Task: estimate the ML-r²SCAN+U result for Sr2PbF8 (space group C2/m).
Answer: bulk modulus (K) 60 GPa

Q: What does ML-r2SCAN give for SrPd₂FeAs (space group #129)?
A: The bulk modulus (K) is 93 GPa.